Estimated by a model fitted to DFT

| Crystal | Functional | Remark | Interfacial work of separation [J m⁻²] |
|---|---|---|---|
| ZrGe(001) (Pnma) grown on Ag2BaSnS4(010) (I222) | estimated r²SCAN+rVV10 | this method failed a lab check: work of separation | 1.2 |
| TiRe(110) (Pm-3m) grown on In6WO12(12-3-1) (R-3) | estimated r²SCAN+rVV10 | this method failed a lab check: work of separation | 3.3 |
| CuSbS2(001) (Pnma) grown on Ga2S3(010) (Cc) | estimated r²SCAN+rVV10 | - | 0.5 |
| AlN(11-20) (P63mc) grown on CrSBr(001) (Pmmn) | estimated r²SCAN+rVV10 | - | 0.3 |
| I4/mmm Pa(101) on Fddd TiSi2(111) | estimated r²SCAN+rVV10 | - | 3.6 |
| MgPd(100) (Pm-3m) grown on MgF2(100) (P42/mnm) | estimated r²SCAN+rVV10 | this method failed a lab check: work of separation | 0.8 |
| ZrW2(110) (Fd-3m) grown on SrHg(110) (Pm-3m) | estimated r²SCAN+rVV10 | - | 2.5 |
| Ag(111) coating on SrO(110) | estimated r²SCAN+rVV10 | this method failed a lab check: a work of adhesion's change between two substrates | 1 |
| Ag(001) coating on MgF2(101) | estimated r²SCAN+rVV10 | this method failed a lab check: a work of adhesion's change between two substrates | 0.5 |
| Ir2Si(100) (Pnma) grown on ZnS(10-10) (P63mc) | estimated r²SCAN+rVV10 | this method failed a lab check: work of separation | 1.8 |
| Pd2B(010) (Pnnm) grown on YVO4(100) (I41/amd) | estimated r²SCAN+rVV10 | this method failed a lab check: work of separation | 0.7 |
| Ta5N6(0001) (P63/mcm) grown on Co2AlSi2(0001) (P-3m1) | estimated r²SCAN+rVV10 | - | 2.7 |
| Fm-3m Ca(111) on F-43m BeS(110) | estimated r²SCAN+rVV10 | this method failed a lab check: work of separation | 0.7 |
| P63/mmc Hf(10-10) on Fm-3m Yb(100) | estimated r²SCAN+rVV10 | - | 2.1 |
| NbPd3(112) (I4/mmm) grown on MoO2(10-1) (P21/c) | estimated r²SCAN+rVV10 | - | 2.4 |
| Fd-3m C(111) on P-3m1 HfS2(0001) | estimated r²SCAN+rVV10 | - | 0.7 |
| CrO2(101) (P42/mnm) grown on Pd3Te2(010) (Cmcm) | estimated r²SCAN+rVV10 | - | 1.1 |
| Li(110) on GeO2(110) (rutile structure) | estimated r²SCAN+rVV10 | this method failed a lab check: a work of adhesion's change between two substrates | 2.4 |
| P63/mmc Ta2AlC(0001) on Fm-3m Li2S(111) | estimated r²SCAN+rVV10 | this method failed a lab check: work of separation | 1.1 |
| NiO(100) (Fm-3m) grown on Mg2Sn(110) (Fm-3m) | estimated r²SCAN+rVV10 | - | 0.7 |
| I41/amd WB(112) on Pm-3m Sc3InN(100) | estimated r²SCAN+rVV10 | - | 4.2 |
| Pm-3m TiRu(111) on Fm-3m Rb2O(111) | estimated r²SCAN+rVV10 | this method failed a lab check: work of separation | 0.8 |
| TaB(010) (Cmcm) grown on Hf2S(10-12) (P63/mmc) | estimated r²SCAN+rVV10 | - | 4.9 |
| Os(10-11) (P63/mmc) grown on ZnSiN2(010) (Pna21) | estimated r²SCAN+rVV10 | this method failed a lab check: work of separation | 3 |